All results below come from a machine-learned surrogate that estimates what the named method would give; none is a calculation or measurement. Some random noise has been added.

The pair binding energy for the nearest-neighbour pair of In substituting for Sr and the Cd-on-Ti substitution in SrTiO3 (I4/mcm) (remark: all defects neutral), according to ML-predicted HSE06, is about 3.5 eV.
According to ML-predicted HSE06, the binding energy for a pair of adjacent defects in wurtzite AlN comprising the Ti_i defect and Cl at a site normally held by N (remark: all defects neutral) equals -0.73 eV.
Turning to Sb(0001)/corundum-type Al2O3(0001) with F at a dose of 1.3e15 cm^-2 between film and substrate (remark: not checked against measurements), the ML-predicted r2SCAN relaxed film-substrate work of separation amounts to 0.9 J/m².
For a system consisting of a single B atom replacing Si placed at the amorphous Al0.6Hf0.4O1.7-on-SiGe(001) interface (remark: an idealized interface; a learned potential made the glass), the ML-predicted r2SCAN bulk-to-interface segregation energy is 0.0 eV.
For a system consisting of In(101) deposited over N at 1.30 monolayer coverage on MoB2(10-14) (rhombohedral MoB2 structure) (remark: this method has passed no lab check, and failed one on pairs that react), the ML-predicted r2SCAN+rVV10 separation energy per unit area (after relaxation, impurity kept on the side that minimizes the energy) is about 1.5 J/m2.
If ML-predicted r2SCAN is used for anti-CdI2-type Ta2C(01-12) covered first with an amount of C equivalent to 0.62 ML and then with TiAl(101) (remark: not checked against measurements), the resulting impurity-modified work of separation is about 3.1 J/m².
The relaxed separation energy per unit area for the Ir(001)-on-TiO2-ended cubic perovskite-type BaTiO3(001) interface carrying 4.7 atoms of O per square nanometre (remark: not checked against measurements), according to ML-predicted r2SCAN, is 0.61 J/m2.
Using ML-predicted r2SCAN, we find that the bulk-to-interface transfer energy (dopant energy at the best interface site minus that in the semiconductor) for interstitial Zr in the interfacial region of LaGe/Si(110) (remark: an idealized interface) is about -2.27 eV.
The entry for an interstitial Ru atom and the Ru_Ge substitutional defect on neighbouring sites in germanium records the ML-predicted HSE06 pair binding energy (energy of the isolated neutral defects minus that of the neutral pair) as 1.33 eV.
